Formula; Space group; Case; Theory; Heat of solution from its element [eV]
hexagonal Ti; P6_3/mmc; isolated Ga solute atom; ML-r²SCAN; -1.1
hexagonal Ag; P6_3/mmc; isolated Sn solute atom; ML-r²SCAN; 0.0
rhombohedral Sb; R-3m; isolated Ca solute atom; ML-r2SCAN+rVV10; -1.1
hexagonal Ru; P6_3/mmc; isolated Au solute atom; ML-r²SCAN; 1.5